Surrogate-model predictions

crystal, functional, remark, result
A15 tungsten(111) covered by dinickel boride (110), estimated r2SCAN+rVV10, -, ideal work of separation (W_sep) 6.1 J/m²
P42/mnm RuO2(101) on Cmc21 Al4CO4(110), estimated r2SCAN+rVV10, this method failed a lab check: work of separation, ideal work of separation (W_sep) 1.2 J/m²
Ru2B3(10-10) covered by niobium-tin(110), estimated r2SCAN+rVV10, -, ideal work of separation (W_sep) 5.3 J/m²
lanthanum oxychloride (001) covered by nickel antimonide (10-10), estimated r2SCAN+rVV10, this method failed a lab check: work of separation, ideal work of separation (W_sep) 0.3 J/m²
thallium(0001) bonded to baddeleyite-structured hafnium oxide (001), estimated r2SCAN+rVV10, this method failed a lab check: a work of adhesion's change between two substrates, separation work 0.6 J/m²
P4/mmm SrNb4O6(001) on I-42d MgSiAs2(101), estimated r2SCAN+rVV10, this method failed a lab check: work of separation, ideal work of separation (W_sep) 1.1 J/m²
tungsten disulfide (0001) covered by Ta5B6(111), estimated r2SCAN+rVV10, this method failed a lab check: work of separation, ideal work of separation (W_sep) 0.7 J/m²
P63/mmc NbSe2(0001) on R-3m RbNdO2(0001), estimated r2SCAN+rVV10, this method failed a lab check: work of separation, ideal work of separation (W_sep) 0.6 J/m²
tellurium(10-10) covered by lead(111), estimated r2SCAN+rVV10, this method failed a lab check: work of separation, ideal work of separation (W_sep) 0.5 J/m²
barium stannate (100) covered by Co2FeAl(110), estimated r2SCAN+rVV10, this method failed a lab check: work of separation, ideal work of separation (W_sep) 2 J/m²
I4/mcm CoSn2(101) on Fm-3m HfB12(110), estimated r2SCAN+rVV10, -, ideal work of separation (W_sep) 2.6 J/m²
tantalum oxynitride (111) covered by titanium digermanide (111), estimated r2SCAN+rVV10, this method failed a lab check: work of separation, ideal work of separation (W_sep) 1 J/m²